Machine-learning estimates for known or invented materials

We ran ML-r²SCAN on Y<sub>7</sub>TiNb<sub>8</sub>O<sub>32</sub> (No. 5) and found that its energy of formation is -3.40 eV per atom.

When ZrMnC2 (P63/mmc) is calculated with ML-r²SCAN, the energy of formation is -0.38 eV per atom.

When Na<sub>2</sub>MgCdP<sub>2</sub> (No. 156) is calculated with ML-r²SCAN, the energy of formation is -0.59 eV per atom.

When Zr<sub>2</sub>Co<sub>12</sub>SiNi (No. 160) is calculated with ML-r²SCAN, the energy of formation is -0.14 eV per atom.